Calculated results with some random noise added

According to approximate HSE06, the O vacancy adjacent to the Sn_Hf substitutional defect in monoclinic HfO2 (space group P21/c) has a 0/-1 thermodynamic level (from VBM) of 4.78 eV.